| Formula | Space group | System | Theory | Remark | Result |
|---|---|---|---|---|---|
| ordered Mg₀.₂₅Zn₀.₇₅Se | P4̄3m, #215 | Seᵢ migration, path: the easiest | ML-HSE06 on a learned potential's paths | - | migration energy 0.37 eV |
| β-AlGaO₃–β-Al₀.₅In₀.₂₅Ga₁.₂₅O₃ heterointerface, strained to β-Ga₂O₃ (2̄01) | - | - | an ML model of a dielectric-dependent hybrid + SOC | this method failed a lab check | valence band discontinuity ΔEv (positive if higher in the first layer) -0.33 eV |
| CoWF₆ | R3̄, #148 | - | ML-r2SCAN+U and HSE06 | - | static εr 5.51 |
| melt-quenched amorphous Al₁₉.₆Si₁₈.₈O₅₁.₂N₁₀.₅ | - | - | an ML model of a learned potential | - | ρ_mass 2.68 g/cm^3 |